Rough figures, taken from calculations and perturbed at random.

For the band offset CBM(CaSnO3) − CBM(PbZr0.25Ti0.75O3) for the junction between PbZr0.25Ti0.75O3 and CaSnO3 on a (001) SrTiO3 substrate (remark: this method failed a lab check: barrier for electrons), the approximate dielectric-dependent hybrid+SOC value is 1.21 eV.
In this work, the E_seg (relative to bulk Si0.5Ge0.5) for substitutional Mg on Ge or Si sites at the Si0.5Ge0.5/Si(111) interface (impurity sheet density 1.95×10¹⁴ cm⁻²) (remark: the alloy is an ordered stand-in) at the approximate HSE level is 0.13 eV.
Here the E_seg (relative to bulk In0.25Ga0.75As) for antimony substituted for arsenic at the interface of In0.25Ga0.75As grown on GaAs(001) (impurity sheet density 0.78×10¹⁴ cm⁻²) is given by approximate r²SCAN as 0.0 eV.
According to approximate HSE, the binding energy of the complex (neutral defects, positive means attraction) for the complex formed by Al on the Si site and Y on the Zr site in tetragonal ZrSiO4 (I4_1/amd, No. 141) equals 0.3 eV.
In the approximate r2SCAN with HSE06 band edges description of HfRh3 on Ge(111) (remark: this method failed its lab check), the Schottky barrier to the conduction band is 1.0 eV.
When monolayer α-In2Se3 (tetrahedral In down) on Td-WTe2 (remark: this method failed a lab check: a barrier's change between two contacts, against spectra) is treated with approximate r2SCAN+rVV10 with HSE06 band edges, the Schottky barrier to the valence band is about 0.84 eV.
Entry for the NdGaO3(001)/MgS(100) interface (remark: 4f levels left out): approximate r2SCAN+rVV10 with HSE06 band edges band offset CBM(NdGaO3) − CBM(MgS) = -0.15 eV.
Based on approximate r²SCAN, the charge-state transition level (2-/3-) referenced to the VBM for a vacancy of O next to a vacancy of Si in ZrSiO4 (I41/amd) (remark: v_O–v_Si can rearrange into a lower defect) is estimated at about 4.8 eV.
For F (interstitial) at the boundary between the Si0.5Ge0.5 layer and the underlying Si(111) (impurity sheet density 1.95×10¹⁴ cm⁻²) (remark: the alloy is an ordered stand-in), we find the approximate HSE relative solute energy in bulk Si0.5Ge0.5 (solute in bulk Si taken as zero) to be about -0.10 eV.
For a system consisting of the AgAlTe2(103)/monoclinic Ga2O3(100) interface, the approximate r2SCAN+rVV10 with HSE06 band edges band offset VBM(AgAlTe2) − VBM(Ga2O3) is about 3.01 eV.
System: a Σ27(115) grain boundary in Cu with O in hole 2 and S for its roomy atom; functional: approximate r2SCAN (VASP, on a learned potential's structure, cutoff ev: 450, mesh ang: 32); GB segregation energy E_seg per defect: -0.1 eV.
We consider B_Si at the GaP/Si(001) heterointerface (impurity sheet density 1.69×10¹⁴ cm⁻²), for which the approximate r²SCAN energy at the substitutional site in the seventh Si atomic layer relative to the main interface site is 0.22 eV.
The change in electron barrier height (ΔΦB,n) for Al for Ge in plane 3 (site 3, with 3 Ge and 1 Si as neighbours) at a contact of amorphous Ti0.33(Si,Ge)0.67 on Si0.5Ge0.5, sample 4, according to approximate r2SCAN (VASP, relaxed), is about 0.6 eV.
